Surrogate-model predictions

Calculations on Br_i migration in rutile tin(IV) oxide (charge state -1) with ML-predicted DFT-r2SCAN yield a migration barrier of 0.34 eV.
With ML-estimated DFT-HSE06, we obtain for interstitial Cr next to interstitial Si in diamond cubic Si (Fd-3m) a binding energy (positive if they attract) (Fermi level at the valence band's top) of 0.32 eV.
Calculations on Cr_i-Zn_Si in beta-trisilicon tetranitride (P63/m, #176) with ML-predicted DFT-HSE06 (remark: shallow levels aren't counted) yield a transition level below conduction band (-1/-2) of 0.81 eV.
With ML-estimated DFT-r2SCAN, we obtain for vacancy-mediated Cd diffusion on the Si sublattice in 3C-carborundum (charge state 0) a migration barrier of 4.96 eV.
Calculations on Mo on Ga's site next to interstitial K in wurtzite GaN (P63mc) with ML-DFT-HSE06 (remark: shallow levels aren't counted) yield a transition level above valence band (+1/0) of 3.06 eV.
With ML-estimated DFT-HSE06, we obtain for Ti_Hf-Ca_Hf in polar orthorhombic hafnium(IV) oxide (Pca21, #29) (remark: shallow levels aren't counted) a transition level below conduction band (-3/-4) of 0.51 eV.
With surrogate DFT-HSE06, we obtain for Mn_i-In_B in c-boron monoarsenide a binding energy (positive if they attract) (between neutral defects) of 0.07 eV.
With estimated DFT-HSE06, we obtain for Ge on Al's site next to Re on Al's site in alpha-Al2O3 (R-3c) a binding energy (positive if they attract) (Ge_Al(+1) + Re_Al(+4) → Ge_Al–Re_Al(+5)) of -2.19 eV.